Machine-learning estimates, not calculations

P3m1 CuScS2(11-20) on Pnnm CaBr2(010) by surrogate r2SCAN+rVV10 -> work of separation 0.65 J/m²
Fm-3m LaH2(110) on top of Aem2 Bi2TeO5(100) by surrogate r2SCAN+rVV10 (remark: this method failed a lab check: work of separation) -> work of separation 0.96 J/m²
P-4m2 AlInP2(112) [zincblende (110)] on Cmcm Sr2Ta2O7(010) by surrogate r2SCAN+rVV10 -> work of separation 1.06 J/m²
P6/mmm VB2(10-11) on Pnma Ni2Ge(101) by surrogate r2SCAN+rVV10 -> work of separation 3.18 J/m²